Properties predicted by machine learning for real and hypothetical materials (not calculations):

Calculations on platinum containing dissolved oxygen at 450 kelvin with ML-r2SCAN yield a free energy of solute segregation to grain boundaries of -0.57 eV.
Calculations on TiN(100)/Cu3Au(111) with ML-r²SCAN+rVV10 (remark: this method failed a lab check) yield an interface separation energy of 1.67 J m-2.